Within ML-r2SCAN+rVV10, the (001) BaK2B3CI2 surface in C2, monoclinic is found to have a surface energy of 0.22 J/m².
the (010) ZnSi2P3 surface in Imm2, orthorhombic was studied in ML-r2SCAN+rVV10, where its surface energy equals 0.93 J/m².
The (01-12) surface of K8Rb4Na3F15 in R-3m was studied in ML-r2SCAN meta-GGA, where its surface energy equals 0.33 J/m².
the (001) La2GeTe surface in I41/amd, tetragonal was studied in ML-r2SCAN meta-GGA, where its surface energy equals 0.56 J/m².
the (01-13) Ag2Ni2Zr surface in P-3m1, trigonal was studied in ML-r2SCAN meta-GGA, where its surface energy equals 1.46 J/m².
the (001) Ir2Os2Ti3 surface in I4/mmm, tetragonal was studied in ML-r2SCAN meta-GGA, where its surface energy equals 2.77 J/m².
the (310) Te2Pb surface in C2/m, monoclinic was studied in ML-r2SCAN meta-GGA, where its surface energy equals 0.18 J/m².
Within ML-r2SCAN meta-GGA, the (103) CdSrO2 surface in I-42d, tetragonal is found to have a surface energy of 0.84 J/m².